Machine-learning estimates, not calculations

orthorhombic FeAl3Si2(110) on a rhombohedral KLaTe2(01-12) substrate was studied in ML-predicted r²SCAN+rVV10 (remark: this method failed a lab check: work of separation), where its work of separation equals 0.74 J/m².
the Ti-ended CaTiO3(010)/Ce(111) interface was studied in ML-predicted r²SCAN+rVV10 (remark: this method failed a lab check: a work of adhesion's change between two substrates), where its work of separation equals 2.27 J/m².
Within ML-predicted r²SCAN+rVV10, CrB-type NiB(111) on a monoclinic Ni3Sn4(100) substrate is found to have a work of separation of 2.71 J/m².
Fm-3m Rh(111) on P4/mbm YB4(110) was studied in ML-predicted r²SCAN+rVV10, where its work of separation equals 4.26 J/m².
Within ML-predicted r²SCAN+rVV10, α-Al(100) on a cubic ZrRh3(111) substrate is found to have a work of separation of 4.41 J/m².
Within ML-predicted r²SCAN+rVV10, R-3m Sb(0001) on P63mc ZnS(10-10) [4H polytype] (remark: this method failed a lab check: work of separation) is found to have a work of separation of 0.3 J/m².
Within ML-predicted r²SCAN+rVV10, hexagonal YSi2(10-10) on a hexagonal Hf5Al3N(10-10) substrate is found to have a work of separation of 2.64 J/m².
R-3c NdAlO3(11-20) on F-43m GaN(110) was studied in ML-predicted r²SCAN+rVV10, where its work of separation equals 2.13 J/m².
Within ML-predicted r²SCAN+rVV10, I-4 Zr3Te(110) on P63/mmc RhTe(10-10) is found to have a work of separation of 3.57 J/m².
hexagonal NbSi2(0001) on a face-centered cubic Rh(111) substrate was studied in ML-predicted r²SCAN+rVV10, where its work of separation equals 5.43 J/m².
NaCl-type PaAs(100) on a hexagonal Pt2Si3(10-10) substrate was studied in ML-predicted r²SCAN+rVV10, where its work of separation equals 1.9 J/m².
Within ML-predicted r²SCAN+rVV10, cubic ScNiSb(110) on a matlockite-type BaHCl(001) substrate is found to have a work of separation of 0.47 J/m².
the Al-ended Ta2AlC(0001)/Ce(111) interface was studied in ML-predicted r²SCAN+rVV10 (remark: this method has passed no lab check, and failed one on pairs that react), where its work of separation equals 2.8 J/m².
Within ML-predicted r²SCAN+rVV10, Rh(111) on ZrC(001) (rock salt structure) (remark: this method has passed no lab check, and failed one on pairs that react) is found to have a work of separation of 3.66 J/m².
anti-ThCr2Si2-type Gd2BiO2(001) on a hexagonal MnSb(10-10) substrate was studied in ML-predicted r²SCAN+rVV10, where its work of separation equals 1.88 J/m².
delafossite PtCoO2(0001) on a tetragonal AlInAs2(100) [zincblende (110)] substrate was studied in ML-predicted r²SCAN+rVV10 (remark: this method failed a lab check: work of separation), where its work of separation equals 3.9 J/m².
Pnma Sr2Si(001) on Immm Sr2PdO3(001) was studied in ML-predicted r²SCAN+rVV10, where its work of separation equals 0.91 J/m².
cubic LaSn3(111) on a hexagonal Nb3Se4(11-20) substrate was studied in ML-predicted r²SCAN+rVV10, where its work of separation equals 0.93 J/m².
Within ML-predicted r²SCAN+rVV10, hexagonal WC(10-11) on an orthorhombic TlF(001) substrate (remark: this method failed a lab check: work of separation) is found to have a work of separation of 1.26 J/m².
the MoSi2(101)/TiN(001) interface was studied in ML-predicted r²SCAN+rVV10 (remark: this method has passed no lab check, and failed one on pairs that react), where its work of separation equals 1.89 J/m².
D88 Ti5Si3(10-10) on a cubic Bi4Si3O12(110) substrate was studied in ML-predicted r²SCAN+rVV10 (remark: this method failed a lab check: work of separation), where its work of separation equals 3.04 J/m².
pyrite CuS2(100) on a tetragonal PbClF(001) substrate was studied in ML-predicted r²SCAN+rVV10 (remark: this method failed a lab check: work of separation), where its work of separation equals 0.46 J/m².
Within ML-predicted r²SCAN+rVV10, hexagonal SrPd5(0001) on a TiAl3-type NbGa3(001) substrate is found to have a work of separation of 4.03 J/m².
Within ML-predicted r²SCAN+rVV10, P42/mnm MoO2(101) on P-6m2 WN(0001) is found to have a work of separation of 3.72 J/m².
Within ML-predicted r²SCAN+rVV10, rhombohedral Y2C(0001) on a trigonal SiTe2(0001) substrate is found to have a work of separation of 3.03 J/m².
Within ML-predicted r²SCAN+rVV10, rhombohedral RbTmS2(10-14) on a hexagonal AlN(11-20) substrate is found to have a work of separation of 0.89 J/m².
Pnnm OsP2(010) on Pmn21 Cu2ZnSiS4(110) was studied in ML-predicted r²SCAN+rVV10, where its work of separation equals 0.91 J/m².
face-centered cubic Pt(100) on a tetragonal Ta4N5(100) substrate was studied in ML-predicted r²SCAN+rVV10, where its work of separation equals 3.86 J/m².
I4/mcm Fe2B(211) on Pm-3m CsBr(110) was studied in ML-predicted r²SCAN+rVV10 (remark: this method failed a lab check: work of separation), where its work of separation equals 0.37 J/m².
cubic Yb(111) on a tetragonal TiH2(101) substrate was studied in ML-predicted r²SCAN+rVV10, where its work of separation equals 1.57 J/m².
Within ML-predicted r²SCAN+rVV10, cubic CaF2(110) on a tetragonal MnF2(100) substrate is found to have a work of separation of 0.67 J/m².
Within ML-predicted r²SCAN+rVV10, face-centered cubic Pt(100) on a rhombohedral NaInSe2(10-14) substrate (remark: this method failed a lab check: work of separation) is found to have a work of separation of 1.76 J/m².